All values below are estimates from a machine-learned model of what the named method would give, not calculations or measurements. Some random noise has been added.

Evaluating the binding energy (positive means attraction) for neutral defects for Hf on Ge's site next to interstitial vanadium in diamond-cubic Ge (Fd-3m) with estimated HSE gives 1.3 eV.
System: a single In4V defect in Si after capturing one Zr atom in an interstitial position; functional: estimated HSE; attachment energy (one extra neutral interstitial joining a neutral cluster, positive if bound): 0.91 eV.
With estimated HSE, the attachment energy (one extra neutral interstitial joining a neutral cluster, positive if bound) for the Na_i defect trapped by the Si2V cluster in diamond-cubic Ge (Fd-3m) is 1.5 eV.
Turning to a single Al interstitial held at the vacancy-centred Sn3V cluster in Si (remark: all defects neutral), the estimated HSE interstitial-to-cluster binding energy amounts to 3.51 eV.
For N at a substitutional site neighboring a Fe interstitial defect (N_Si–Fe_i) in diamond cubic elemental silicon (Fd-3m), we find the estimated HSE complex binding energy (isolated defects minus complex) for neutral defects to be 1.7 eV.
With estimated HSE, the binding energy E_b (energy cost of separating the pair) for neutral pair from neutral constituents for the (Ru_Si + Re_Si) complex in diamond cubic silicon (Fd-3m) is 0.8 eV.
The estimated HSE result for the full dissociation energy (cost of separating the cluster into a vacancy and individual dopants, all neutral) of a cluster of one S and two Mg substituted next to a vacancy in diamond cubic Si (Fd-3m) is about 6.5 eV.
Here the interstitial trapping energy (energy before capture minus energy after, neutral charge states throughout) for the defect in diamond-cubic Ge made by adding the Co_i defect to a single Te2V defect is given by estimated HSE as about 2.79 eV.
In estimated HSE, the binding energy (positive if they attract) (between neutral defects) associated with a substitutional nickel atom neighboring a substitutional yttrium atom in α-Ge is 1.4 eV.
In the case of the complex formed when Fe at an interstitial site joins a dopant-vacancy complex of composition Se4V in diamond cubic Si (Fd-3m), the interstitial binding energy (relative to the existing neutral cluster and a distant neutral interstitial, positive if bound) from estimated HSE is 0.8 eV.
The estimated HSE data give the total binding energy for a dopant-vacancy complex of composition SnB2V in Ge (germanium) (remark: all defects neutral) as about 0.9 eV.
